## Mg2Pd4SiSb (P4/mmm)
ML-r2SCAN, quasi-harmonic to first order results
r2SCAN-calculated average linear thermal expansivity at T = 300 K: 19 ppm/°C

## CoRhBi₂ (Pmm2)
ML-r2SCAN+rVV10, quasi-harmonic to first order results
r2SCAN-calculated average linear thermal expansivity at T = 300 K: 14 ppm/°C

## AlSi₂Ni₂Hg (P1)
ML-r2SCAN, quasi-harmonic to first order results
r2SCAN-calculated average linear thermal expansivity at T = 300 K: 12 ppm/°C

## Al2Si3Au5S5N5 (Pm)
ML-r2SCAN, quasi-harmonic to first order results
r2SCAN-calculated average linear thermal expansivity at T = 300 K: 6 ppm/°C

## BaCu₂S₃ (Cmmm)
ML-DFT (r2SCAN) results
average linear thermal expansivity at T = 300 K: 16 ppm/°C

## YTi₃N₄ (Cmmm)
ML-r2SCAN, quasi-harmonic to first order results
r2SCAN-calculated average linear thermal expansivity at T = 300 K: 8 ppm/°C

## CaMgSi (P4/nmm)
ML-r2SCAN, quasi-harmonic to first order results
r2SCAN-calculated average linear thermal expansivity at T = 300 K: 15 ppm/°C

## Y2WN4 (Pnma)
ML-r2SCAN, quasi-harmonic to first order results
r2SCAN-calculated average linear thermal expansivity at T = 300 K: 6 ppm/°C

## Mg₄Ta₂O₉ (P3̄c1)
ML-DFT (r2SCAN) results
average linear thermal expansivity at T = 300 K: 8 ppm/°C

## Nb₃Mo₉Pd₄S₂₄ (Pnma)
ML-r2SCAN+rVV10, quasi-harmonic to first order results
r2SCAN-calculated average linear thermal expansivity at T = 300 K: 8 ppm/°C

## BaNiO₂ (Cmcm)
ML-r2SCAN+U results
average linear thermal expansivity at T = 300 K: 13 ppm/°C

## BaLa₂O₄ (Pnma)
ML-DFT (r2SCAN) results
average linear thermal expansivity at T = 300 K: 12 ppm/°C

## Nb2CrC3 (Immm)
ML-r2SCAN, quasi-harmonic to first order results
r2SCAN-calculated average linear thermal expansivity at T = 300 K: 6 ppm/°C

## Lu6Zr2Ti3SiO21 (Cmcm)
ML-r2SCAN, quasi-harmonic to first order results
r2SCAN-calculated average linear thermal expansivity at T = 300 K: 6 ppm/°C

## PtMg₃ (I4/mmm)
ML-r2SCAN, quasi-harmonic to first order results
r2SCAN-calculated average linear thermal expansivity at T = 300 K: 15 ppm/°C

## Li8HfZrTi2N8 (P-3m1)
ML-DFT (r2SCAN) results
average linear thermal expansivity at T = 300 K: 15 ppm/°C

## HoCuGe (P63/mmc)
ML-DFT (r2SCAN) results
average linear thermal expansivity at T = 300 K: 12 ppm/°C

## Cu₃Zn₂O₅ (P4₂/mmc)
ML-r2SCAN, quasi-harmonic to first order results
r2SCAN-calculated average linear thermal expansivity at T = 300 K: 5 ppm/°C

## La3Y2Tl9Zn2O23 (P1)
ML-r2SCAN+rVV10 results
average linear thermal expansivity at T = 300 K: 8 ppm/°C

## MgZn₈Cd₃Hg₄Te₁₆ (P6₃22)
ML-r2SCAN+rVV10, quasi-harmonic to first order results
r2SCAN-calculated average linear thermal expansivity at T = 300 K: 7 ppm/°C

## Fe₅Se₄ (I4/m)
ML-r2SCAN, quasi-harmonic to first order results
r2SCAN-calculated average linear thermal expansivity at T = 300 K: 16 ppm/°C

## Y₃Ni₂Ga₂C₃ (I4/mmm)
ML-DFT (r2SCAN) results
average linear thermal expansivity at T = 300 K: 9 ppm/°C

## TaCuGe₂ (P4/nmm)
ML-DFT (r2SCAN) results
average linear thermal expansivity at T = 300 K: 10 ppm/°C

## CaNbF₆ (R3̄m)
ML-r2SCAN, quasi-harmonic to first order results
r2SCAN-calculated average linear thermal expansivity at T = 300 K: 15 ppm/°C

## KB₂C₁₂ (P6/m)
ML-r2SCAN, quasi-harmonic to first order results
r2SCAN-calculated average linear thermal expansivity at T = 300 K: 8 ppm/°C

## Y₄Sc₂₇ZnTe₇ (Pnma)
ML-r2SCAN, quasi-harmonic to first order results
r2SCAN-calculated average linear thermal expansivity at T = 300 K: 11 ppm/°C

## Ca₃Mg₂TiC₃O₁₃ (Fd3̄m)
ML-r2SCAN, quasi-harmonic to first order results
r2SCAN-calculated average linear thermal expansivity at T = 300 K: 11 ppm/°C

## B₁₃O₂ (R3̄m)
ML-DFT (r2SCAN) results
average linear thermal expansivity at T = 300 K: 2 ppm/°C

## Sr6Mg23Mn (Fm-3m)
ML-r2SCAN, quasi-harmonic to first order results
r2SCAN-calculated average linear thermal expansivity at T = 300 K: 20 ppm/°C

## Ta2B15S8 (P1)
ML-DFT (r2SCAN) results
average linear thermal expansivity at T = 300 K: 6 ppm/°C

## GeMo2O8 (C2/c)
ML-DFT (r2SCAN) results
average linear thermal expansivity at T = 300 K: 10 ppm/°C

## CaZnHf2O6 (Pna21)
ML-DFT (r2SCAN) results
average linear thermal expansivity at T = 300 K: 8 ppm/°C